formula, theory, specific interfacial energy [J/m2]
VZn3 on Cd2SeTe(001), ML-r²SCAN, 0.7
NbSn2/AlN(0001) stack, ML-r²SCAN, 2.0
Hf5Si3 on c-BN(110), ML-r²SCAN, 3.2
WIr3/Ge(110) stack, ML-r²SCAN, 1.1